Properties predicted by machine learning for real and hypothetical materials:

ML-r2SCAN predicts that Au1 Nb2 Re1 in P4/nmm, tetragonal has a plasma frequency of 4.30 eV.
ML-r²SCAN+rVV10 with HSE06 band edges gives Ir_Ga in Ba2 Ga1 Te5 Y1 in Cmc21, orthorhombic (at the allowed chemical potentials that minimize its formation energy) (remark: further charges may be stable) a formation energy with Fermi level in mid gap of 1.27 eV.
ML-r2SCAN gives Sc and Hf on each other's sites in Sc2Hf2O7 in C2/m (charge: 0) an energy to exchange two nearby atoms of 0.88 eV.
ML-r2SCAN predicts that the (110) surface of Ir4Fe8Ga3Ta in Pm-3m has a surface energy of 2.20 J/m².
ML-r²SCAN and HSE06 gives K1 O3 Rb1 Ti1 in P21/m, monoclinic an electronic permittivity of 2.93.
ML-r2SCAN gives amorphous Al36Si33Mg28Ti3 oxide (remark: a learned potential made the glass) a formation energy of -3.00 eV/atom.
ML-r2SCAN predicts that Sc2Mn2AlCuS7 in P-1 has a hole mass of 2.50 m_e.
ML-HSE06 gives SrSe2F10 in C2/c an electronic permittivity of 2.34.
ML-HSE06 gives Cl_O in HfMo2O8 (hafnium molybdate) in C2/c, monoclinic (remark: further charges may be stable) a transition level above valence band (+1/0) of 3.09 eV.
ML-PBEsol gives neutral V_C in C3 Nb1 Zr2 in Pnma, orthorhombic (C-rich growth conditions) a formation energy of 0.41 eV.
ML-r2SCAN gives Sc6Pb5 in Ibam a plasma frequency of 1.52 eV.
an ML model of a dielectric-dependent hybrid + spin-orbit coupling predicts that a K0.5Ag0.5TaO3/KTa0.25Nb0.75O3 heterostructure, (001) orientation, at the in-plane lattice constant of PrScO3 (remark: this method failed a lab check) has a hole barrier from the first layer into the second of 0.06 eV.
ML-r²SCAN+rVV10 gives the CuAu(101)/β-silicon nitride-type Si3N4(10−10) interface (remark: this method failed a lab check) a work of separation of 1.68 J/m².
ML-r2SCAN gives B8 Ti3 W4 in Immm, orthorhombic a predicted band gap of 0.00 eV.
ML-r²SCAN with HSE06 band edges gives a film of ErAu on Si(111) (remark: this method failed a lab check; 4f levels left out) an electron barrier of 0.29 eV.
ML-r2SCAN gives the (101) surface plane of NdVO4 (neodymium vanadate) in I41/a, tetragonal (remark: 4f levels left out) an ionization energy of 5.92 eV.
ML-r2SCAN gives melt-quenched amorphous (GeO2)0.763(Ta2O5)0.104(Al2O3)0.052(TiO2)0.081 (remark: a learned potential made the glass) a predicted gap with tail states of 3.64 eV.
ML-r2SCAN gives neutral V_Ca in Ag1 As4 Ca2 Cd3 in P-3m1, trigonal (Ca-rich growth conditions) a formation energy of 4.89 eV.
ML-r²SCAN with HSE06 band edges gives Mg_Zr in Mg1 O7 Si2 Zr1 in C2, monoclinic (at the allowed chemical potentials that minimize its formation energy) (remark: further charges may be stable) a formation energy with Fermi level in mid gap of 0.59 eV.
ML-DD-r²SCANH with spin-orbit coupling gives FeRuP4 in P2/m a predicted band gap of 0.91 eV.
ML-HSE06+D3 gives Cr7 F48 W1 in Immm, orthorhombic a formation energy of -2.07 eV per atom.
ML-HSE06 gives the (010) surface plane of Cl2 H8 O4 P6 Pb2 in P21/c, monoclinic (from the bulk band edges) an ionization energy of 6.28 eV.
ML-r2SCAN gives YPt2 on Si(001), with segregated As an interface energy of 0.05 J/m².
ML-r²SCAN+rVV10 predicts that amorphous Ge32In7Te61 (remark: a learned potential made the glass) has a density of 5.53 g/cm³.